| Formula | Functional | Remark | Valence offset (film less substrate) [eV] |
|---|---|---|---|
| SrF2 (111) on top of Fe2O (111) (Pn-3m) | ML-r2SCAN+rVV10 with HSE06 band edges | - | -5.11 |
| AlP (100) on top of hexagonal Si3N4 (10-10) | ML-r2SCAN+rVV10 with HSE06 band edges | - | 0.93 |
| AlInP2 (001) [zincblende (100)] on top of tetragonal BaTiO3 (110) | ML-r2SCAN+rVV10 with HSE06 band edges | - | 2.79 |
| cubic CsPbBr3 (100) on top of GeSe (100) | ML-r2SCAN+rVV10 with HSE06 band edges | - | 0.11 |
| cubic GaN (110) on top of Sc2O3 (100) | ML-r2SCAN+rVV10 with HSE06 band edges | - | 1.27 |
| AlGaAs2 (001) [zincblende (100)] on top of HgCdTe2 (100) [zincblende (110)] | ML-r2SCAN+rVV10 with HSE06 band edges | - | 0.09 |
| Fm-3m BaF2(110) on Pnma NdRhO3(100) | ML-r2SCAN+rVV10 with HSE06 band edges | 4f levels left out | -4.40 |
| Ba2TiSi2O8 (100) on top of SrTiO3 (100) | ML-r2SCAN+rVV10 with HSE06 band edges | - | -1.22 |
| Sb2Se3 (100) on top of BaSnF6 (10-10) | ML-r2SCAN+rVV10 with HSE06 band edges | - | 5.51 |
| Ca4Bi2O (001) on top of MgB4 (101) | ML-r2SCAN+rVV10 with HSE06 band edges | - | -0.38 |
| AlN (10-10) on top of SrWO4 (001) | ML-r2SCAN+rVV10 with HSE06 band edges | - | 2.17 |
| AgInO2 (01-12) on top of CaSe (100) | ML-r2SCAN+rVV10 with HSE06 band edges | - | -0.79 |
| Fm-3m MgSe(100) on Pm-3m BaZrO3(100) | ML-r2SCAN+rVV10 with HSE06 band edges | - | 2.42 |
| InSb (100) on top of NbFeSb (110) | ML-r2SCAN+rVV10 with HSE06 band edges | - | 0.32 |
| P2/c ScTaO4(010) on P-4m2 HgCdTe2(001) [zincblende (100)] | ML-r2SCAN+rVV10 with HSE06 band edges | - | -2.96 |
| InGaP2 (100) [zincblende (110)] on top of Tl2PtCl6 (110), coincidence cell 2 | ML-r2SCAN+rVV10 with HSE06 band edges | - | 1.80 |